Machine-learning estimates, not calculations

compound  symmetry  case  method  remark  result
HfO2  Pca21  La on Hf's site next to interstitial Co  surrogate DFT-HSE06  shallow levels aren't counted  (3−/4−) charge transition level above the VBM 5.96 eV
θ-alumina  C2/m  diffusion of interstitial scandium, charge state +3  estimated DFT-r2SCAN  -  migration barrier 1.17 eV